Formula & Symmetry & Functional & Remark & Result \\
\hline
Ta6LiTe8 & R-3 & ML-DFT-r2SCAN & - & G 36.0 GPa \\
Ta-La-O glass (cation ratio Ta:La = 60:40) & - & ML-r2SCAN+rVV10 & a learned potential made the glass & mass density 7.33 g/cm³ \\
CrPdBa2O6 & P-3m1 & ML-DFT-r2SCAN & - & enthalpy of formation -2.17 eV atom⁻¹ \\
WYBa2O6 & C2/m & ML-r2SCAN+U & - & G 59 GPa \\